Source of all values: a machine-learned model estimating the named method's output, not calculations or measurements. Some random noise has been added.

ML-predicted r2SCAN | B-terminated zirconium diboride (0001) (aluminium diboride structure) coated with sodium(110), with oxygen at 1.50 monolayer coverage at the boundary (remark: not checked against measurements) | work of separation after relaxation | about 1.7 J m⁻²
The ML-predicted r²SCAN+rVV10 value of the separation energy per unit area (after relaxation, impurity kept on the side that minimizes the energy) for iridium(111) deposited over titanium at an areal density of 8.2 nm^-2 on hafnium oxide (111) (baddeleyite structure) (remark: this method failed a lab check: a work of adhesion's change between two substrates) is 2.53 J m⁻².
System: a complex of a substitutional tantalum dopant and interstitial manganese (Ta_Si–Mn_i) in Si-I; functional: ML-predicted HSE06; binding energy E_b for neutral pair from neutral constituents (energy released on pairing): 2.0 eV.
Within ML-predicted HSE06, the total association energy (energy released when the vacancy and all dopants come together, all species neutral) for a cluster of three C and one Ga substituted next to a vacancy in Si comes to 2.5 eV.
The predicted attachment energy (one extra neutral interstitial joining a neutral cluster, positive if bound) for Ge containing platinum at an interstitial site attached to a dopant-vacancy complex of composition Mg2V, using ML-predicted HSE06, is 2.51 eV.
In the ML-predicted r2SCAN description of palladium(001) on strontium molybdate(IV) (110) (cubic perovskite structure) with 0.83 ML of aluminum trapped beneath the film (remark: not checked against measurements), the work of adhesion (energy per area to part the interface into relaxed surfaces, leaving the impurity where the energy is lower) is 2.3 J m⁻².
With ML-predicted r2SCAN, the relaxed film-substrate work of separation for lithium fluoride (110) (rock salt structure) coated with magnesium(0001), with 2.6 silicon atoms per square nanometre at the boundary (remark: not checked against measurements) is about 0.9 J m⁻².
As for the lead(001)/Ta-terminated tantalum diboride (0001) (aluminium diboride structure) boundary decorated with oxygen at a dose of 1.2e15 cm^-2 (remark: not checked against measurements), the work of separation after relaxation with ML-predicted r2SCAN comes out at 0.5 J m⁻².
Method: ML-predicted HSE06; property: pairing energy (neutral pair from neutral constituents, positive = bound); structure: the complex formed by interstitial Zn and a Fe substitutional on Ga (Zn_i–Fe_Ga) in GaN; value: 2.22 eV.
In ML-predicted r2SCAN, the segregation energy per atom (most stable interface position minus a position inside the semiconductor) associated with niobium at an interstitial site located at the silicon(001)/Er5Si3 (Mn5Si3 type) boundary (remark: an idealized interface) is about -2.08 eV.
